Approximate values: calculated results with some random noise added.

In the case of Al on Hf's site next to N on O's site in monoclinic HfO2 (P21/c), the metastable transition level above valence band (0/-1) from approximate DFT-HSE06 is about 2.51 eV.
Turning to the N_O–Zn_Ga complex in monoclinic Ga2O3 (remark: the host may rearrange around N_O–Zn_Ga(+4)), the approximate DFT-HSE06 metastable transition level above valence band (+5/+4) amounts to -0.04 eV.
The metastable transition level above valence band (-2/-3) that approximate DFT-HSE06 assigns to Ca on Hf's site next to Ca on Hf's site in monoclinic HfO2 (P21/c) (remark: the host may rearrange around Ca_Hf–Ca_Hf(-2)) is about 2.32 eV.
For the C_N–O_N complex in sinoite (Si2N2O), the metastable transition level above valence band (-1/-2) expected from approximate DFT-HSE06 is 5.1 eV.
